ML-r²SCAN+rVV10 predicts that triclinic Al2GeSe6Zn (P-1, no. 2) has a bulk modulus of 31.2 GPa.